Approximate values: calculated results with some random noise added.

Using approximate HSE06 with spin–orbit coupling, we find that the segregation energy from the bulk for a-Ti0.50Si0.50/Si contact sample #11 with Si-site C in the film (site #1, neighbors 6 × Ti, 2 × Si) is about 0.3 eV.
Checked the approximate r2SCAN top of the highest hop in which the guest moves for V_B-mediated Si_B diffusion in zinc-blende BN (charge state -2) and got about 1.3 eV.
If you need the segregation energy per defect for a Σ13(510) grain boundary in Mo with its tight atom taken out, approximate r²SCAN (VASP, on a learned potential's structure, cutoff ev: 450, grain ang: 15, mesh ang: 32, relaxed ang: 10, semicore: True) gives about -2.82 eV.
In the approximate r2SCAN description of interstitial H next to interstitial N in wurtzite AlN (P63mc), the binding energy (positive if they attract) (H_i(+1) + N_i(+1) → H_i–N_i(+2)) is -0.5 eV.
Checked the approximate r2SCAN lowest energy found relative to the nearest pair (charge 0, 4.41 Å apart) for Ge on Ga's site next to N on O's site in beta-Ga2O3 (C2/m) and got 0.54 eV.
For the a-La0.9Ca0.1O1.45/GaN heterojunction (remark: a learned potential made the glass; this method failed a lab check: barrier for electrons), the approximate r²SCAN with hybrid band edges electron barrier is 1.46 eV.
The vacancy formation energy obtained with approximate r2SCAN for V_Pt-mediated Co_Pt diffusion in fcc Pt (remark: In r2SCAN the guest polarises the host, so that the supercell has 24 Bohr magnetons at the lowest form, and 20 at the saddle; The program warned of saddle_point at the lowest form or on the highest hop, so an electronic state may not be the lowest) is about 0.3 eV.
The approximate r²SCAN+rVV10 with HSE06 band edges number for the electron barrier from the lower sheet into the upper of WSi2N4/SnS2 bilayer is 2.21 eV.
The entry for an aluminum-on-zirconium substitution paired with an oxygen vacancy in monoclinic ZrO2 records the approximate r2SCAN lowest energy found relative to the nearest pair (charge +1, 3.61 Å apart) as 0.90 eV.
At the approximate r2SCAN level, the shift of the band offsets (Si0.75Ge0.25 less Si) for C in place of Ge or Si at the interface of Si0.75Ge0.25 on Si(001) (0.42×10¹⁴ per cm²) (remark: the alloy is an ordered stand-in) is 0.0 eV.
For the hole barrier for a Pt2Sn3/AlGaN2(000-1) Schottky contact (remark: this method failed its lab check), the approximate r²SCAN with HSE06 band edges value is about 2.3 eV.
We consider a-HfSiO4 with a CaNb overlayer (remark: a learned potential made the glass), for which the approximate r2SCAN unrelaxed work of separation is 2.5 J/m².
The approximate r2SCAN functional places the lowest energy found relative to the nearest pair (charge -2, 4.41 Å apart) for an aluminum-on-germanium substitution paired with a gallium-on-germanium substitution in tetragonal GeO2 at about -0.1 eV.
Approximate HSE06 predicts the binding energy (positive if they attract) (between neutral defects) for a tin-on-germanium substitution paired with a germanium vacancy in zinc-blende SiGe (atomically ordered alloy) (remark: Sn_Ge–v_Ge(0) can rearrange into a lower defect; Sn_Ge(0) can rearrange into a lower defect; v_Ge(0) can rearrange into a lower defect) to be about 0.7 eV.
The entry for the B dopant occupying void site 1, surrounded by 3 Ti and 5 Ge atoms, in the film of amorphous-Ti0.50Ge0.50-on-Ge contact sample 2 records the approximate r²SCAN (VASP, relaxed, k points: 4) segregation energy from the bulk as 0.3 eV.
